Surrogate-model predictions

formula, method, remark, work of separation [J/m²]
Pm-3m TiRu (100)/F-43m TmNiSb (100) junction, ML-predicted r²SCAN+rVV10, this method failed a lab check: work of separation, 3.27
R-3m PdCoO2 (01-15)/I-42m Zr3GeO8 (001) junction, ML-predicted r²SCAN+rVV10, this method failed a lab check: work of separation, 1.67
P6_3/mmc PtSb (10-11)/P-6m2 indium monoselenide (0001) junction, ML-predicted r²SCAN+rVV10, this method failed a lab check: work of separation, 0.52
C2/m tantalum diarsenide (20-1)/Fm-3m yttrium monoselenide (100) junction, ML-predicted r²SCAN+rVV10, -, 2.1
R-3m MoB2(10-11) on Fm-3m Au(110), ML-predicted r²SCAN+rVV10, -, 3.03
Pm-3m HfRu (100)/P-3m1 neodymium oxide (0001) junction, ML-predicted r²SCAN+rVV10, this method failed a lab check: work of separation, 2.03
rhodium (111) in contact with Mo-terminated molybdenum diboride (0001) (rhombohedral molybdenum diboride type), ML-predicted r²SCAN+rVV10, "this method has passed no lab check, and failed one on pairs that react", 5.48
P-62m tantalum nitride (11-20)/P-3m1 tantalum hemicarbide (01-11) junction, ML-predicted r²SCAN+rVV10, -, 3.8
C2/m bismuth diselenide (10-1)/R3m indium monoselenide (0001) junction, ML-predicted r²SCAN+rVV10, -, 0.24
cerium (111) in contact with titanium disilicide (001) (C49 structure), ML-predicted r²SCAN+rVV10, "this method has passed no lab check, and failed one on pairs that react", 2.73
Re(0001) on B-ended MoB2(0001) (rhombohedral MoB2 structure), ML-predicted r²SCAN+rVV10, "this method has passed no lab check, and failed one on pairs that react", 4.55
Im-3m chromium (100)/R-3m RbTbSe2 (10-11) junction, ML-predicted r²SCAN+rVV10, this method failed a lab check: work of separation, 0.88